Estimated by a model fitted to DFT

ML-HSE run on bixbyite In2O3 (space group Ia-3), Ge on In's site next to Na on In's site finished: binding energy (positive if they attract) (Ge_In(+1) + Na_In(-2) → Ge_In–Na_In(-1)) = 1 eV
ML-HSE run on zinc oxide, La on the Zn site neighboring In on the Zn site finished: binding energy (positive if they attract) (In_Zn(+1) + La_Zn(+1) → In_Zn–La_Zn(+2)) = -0.43 eV
ML-predicted HSE run on indium phosphide, O on the P site neighboring F on the P site finished: binding energy (positive if they attract) (between neutral defects) = 0.73 eV
ML-predicted HSE run on BN (space group F-43m), Be on B's site next to Si on N's site finished: binding energy (positive if they attract) (between neutral defects) = 2.2 eV
ML-estimated HSE run on carbon (space group Fd-3m), Cu in an interstitial position neighboring substitutional Ge finished: binding energy (positive if they attract) (Ge_C(0) + Cu_i(-1) → Ge_C–Cu_i(-1)) = 0.49 eV
ML-HSE run on monoclinic zirconia, H in an interstitial position neighboring Cu on the Zr site finished: binding energy (positive if they attract) (Cu_Zr(+1) + H_i(+1) → Cu_Zr–H_i(+2)) = 0.32 eV
estimated HSE run on gallium nitride, vanadium in an interstitial position neighboring Si on the Ga site finished: binding energy (positive if they attract) (Fermi level at mid-gap) = -0.86 eV
surrogate HSE run on corundum (alumina), Fe in an interstitial position neighboring a native Al interstitial finished: binding energy (positive if they attract) (Al_i(+1) + Fe_i(0) → Al_i–Fe_i(+1)) = 1.08 eV
surrogate HSE run on m-hafnium oxide, C on the Hf site neighboring Be on the Hf site finished: binding energy (positive if they attract) (Be_Hf(-2) + C_Hf(0) → Be_Hf–C_Hf(-2)) = 0.9 eV
surrogate HSE run on beta-gallium oxide (space group C2/m), Zn on the Ga site neighboring Na on the Ga site finished: binding energy (positive if they attract) (Na_Ga(-1) + Zn_Ga(-1) → Na_Ga–Zn_Ga(-2)) = -0.03 eV
surrogate HSE run on gallium arsenide, Te on the As site neighboring Ge on the Ga site finished: binding energy (positive if they attract) (Fermi level at the conduction band's bottom) = -0.1 eV
ML-HSE run on gallium phosphide, Li in an interstitial position neighboring S on the P site finished: binding energy (positive if they attract) (S_P(+1) + Li_i(+1) + 2 e⁻ → S_P–Li_i(0)) = -0.09 eV
ML-predicted HSE run on zinc-blende SiGe, Sc on the Si site neighboring Ga on the Si site, an ordered alloy finished: binding energy (positive if they attract) (Ga_Si(-1) + Sc_Si(-1) → Ga_Si–Sc_Si(-2)) = -0.31 eV
ML-estimated HSE run on silicon, Cr in an interstitial position neighboring substitutional Te finished: binding energy (positive if they attract) (between neutral defects) = 0.75 eV
surrogate HSE run on cubic Sc2O3 (space group Ia-3), As on O's site next to Nb on Sc's site finished: binding energy (positive if they attract) (Fermi level at the conduction band's bottom) = 0.69 eV
ML-HSE run on germanium, Li in an interstitial position neighboring substitutional vanadium finished: binding energy (positive if they attract) (between neutral defects) = 1.28 eV
ML-estimated HSE run on tungstenite (tungsten disulfide) (space group P6_3/mmc), Zr on the W site neighboring Li on the W site finished: binding energy (positive if they attract) (Li_W(0) + Zr_W(-1) → Li_W–Zr_W(-1)) = 1.05 eV
ML-HSE run on 2H-tungsten diselenide (space group P6_3/mmc), Ga on the W site neighboring Be on the W site finished: binding energy (positive if they attract) (Be_W(-2) + Ga_W(-1) → Be_W–Ga_W(-3)) = -0.2 eV
ML-HSE run on 3C-silicon carbide (space group F-43m), O in an interstitial position neighboring As on the C site finished: binding energy (positive if they attract) (As_C(+1) + O_i(0) → As_C–O_i(+1)) = -0.19 eV
ML-estimated HSE run on hexagonal La2O3 (space group P-3m1), As on O's site next to S on O's site finished: binding energy (positive if they attract) (As_O(+5) + S_O(+2) → As_O–S_O(+7)) = 0.14 eV
surrogate HSE run on alpha-quartz GeO2 (space group P3121), C on O's site next to F on O's site finished: binding energy (positive if they attract) (C_O(+3) + F_O(+1) → C_O–F_O(+4)) = -1.07 eV
ML-predicted HSE run on aluminum nitride, Na on the Al site neighboring Fe on the Al site finished: binding energy (positive if they attract) (Fe_Al(-1) + Na_Al(-2) → Fe_Al–Na_Al(-3)) = -0.95 eV
ML-HSE run on ZrSiO4 (space group I41/amd), Ba on Zr's site next to Zn on Si's site finished: binding energy (positive if they attract) (Fermi level at mid-gap) = -1.25 eV
ML-estimated HSE run on rutile titanium dioxide, H in an interstitial position neighboring Cl on the O site finished: binding energy (positive if they attract) (between neutral defects) = -0.06 eV
surrogate HSE run on 2H-molybdenum disulfide, Li in an interstitial position neighboring W on the Mo site finished: binding energy (positive if they attract) (between neutral defects) = -0.13 eV
estimated HSE run on rutile tin dioxide, H in an interstitial position neighboring Sc on the Sn site finished: binding energy (positive if they attract) (between neutral defects) = 2.88 eV
surrogate HSE run on HZO (space group Pc), Si on the Hf site neighboring Ga on the Zr site, an ordered alloy finished: binding energy (positive if they attract) (Ga_Zr(-1) + Si_Hf(+1) → Ga_Zr–Si_Hf(0)) = 0.62 eV
ML-HSE run on wurtzite beryllium oxide (space group P6_3mc), Na on the Be site neighboring Ba on the Be site finished: binding energy (positive if they attract) (Ba_Be(+2) + Na_Be(0) → Ba_Be–Na_Be(+2)) = 1.16 eV
surrogate HSE run on IGZO (space group P2/m), Zr on the Zn site neighboring Al on the Ga site, an ordered alloy finished: binding energy (positive if they attract) (Fermi level at mid-gap) = 0.07 eV
ML-HSE run on MgO (space group Fm-3m), Re on Mg's site next to Zr on Mg's site finished: binding energy (positive if they attract) (Re_Mg(+3) + Zr_Mg(+2) → Re_Mg–Zr_Mg(+5)) = -2.35 eV
ML-estimated HSE run on beta-silicon nitride, Mg on the Si site neighboring Be on the Si site finished: binding energy (positive if they attract) (Be_Si(0) + Mg_Si(0) → Be_Si–Mg_Si(0)) = 1.29 eV
surrogate HSE run on α-quartz silica (space group P3_221), K in an interstitial position neighboring Cr in an interstitial position finished: binding energy (positive if they attract) (between neutral defects) = 2.15 eV